Please note that all values here are machine-learned estimates of the indicated method's results, not actual calculations or measurements. Some random noise has been added.

We consider the nearest-neighbour configuration of one Ba atom in place of a host Al atom and Na on the Al sublattice in LaAlO3 (R-3c), for which the surrogate HSE06 pairing energy (isolated neutral defects minus neutral pair, positive if bound) is -0.3 eV.
For K2NiF4-type Sr2TiO4(001) covered first with 10.0 atoms of B per square nanometre and then with Sb(0001) (remark: not checked against measurements), the work of separation after relaxation expected from surrogate r2SCAN is about 0.7 J/m2.
[surrogate HSE06] The binding energy (separated minus paired, all defects neutral) for a complex of Zr occupying one In site and a single W atom replacing In at nearest-neighbour separation in InGaZnO4 is -0.7 eV.
Surrogate HSE06 predicts the total binding energy for a single AsZn3V defect in germanium (remark: all defects neutral) to be 4.77 eV.
Based on surrogate HSE06, the cumulative binding energy for a vacancy whose nearest neighbours include two Sn and two Ga in Ge (Fd-3m) (remark: all defects neutral) is estimated at 2.7 eV.
With the surrogate HSE06 functional, the neutral-state binding energy for one P atom in place of a host S atom and Sr at a site normally held by W in adjacent positions in the WS2 (P63/mmc) lattice works out to 0.0 eV.
Note on Si (Fd-3m) with Nb at a site normally held by Si sitting right next to Sb on a host lattice site: neutral binding energy (referenced to the two isolated neutral defects, positive if pairing is favoured) with surrogate HSE06 is 1.0 eV.
The surrogate HSE06 functional places the vacancy-dopant cluster binding energy (amount by which the neutral cluster lies below all its isolated neutral parts) for a vacancy whose nearest neighbours include one N and two In in germanium at 3.8 eV.
Turning to S substituting for F with one As atom in place of a host F atom as its nearest neighbour in CaF2, the surrogate HSE06 binding energy (drop in energy from two distant neutral defects to one neutral pair) amounts to 3.2 eV.
The surrogate r2SCAN separation energy per unit area (after relaxation, impurity kept on the side that minimizes the energy) for the Mo(110)/LaAlO3(10-14) (rhombohedral perovskite structure) junction incorporating 11.1 atoms/nm² of N (remark: not checked against measurements) is about 1.2 J/m2.
The surrogate r2SCAN number for the interfacial segregation energy (energy at the preferred interface site, taking the semiconductor interior as zero) of interstitial S at the Ta2Co/Si(001) interface (remark: an idealized interface) is -1.8 eV.
We report the surrogate r2SCAN segregation energy per dopant atom for a single Co interstitial at the interface of amorphous La0.6Al0.4O1.5 on Ge(001) (remark: an idealized interface; a learned potential made the glass) as -1.10 eV.
For As on the Si sublattice at the buried interface of GdSi2-covered Si(001) (remark: an idealized interface), surrogate r2SCAN gives the interfacial dopant segregation energy as -1.00 eV.
[surrogate r2SCAN] The best-site segregation energy (interface minus semiconductor interior) for N on the Si sublattice at the buried interface of Ni3Ge-covered Si(111) (remark: an idealized interface) is -1.8 eV.
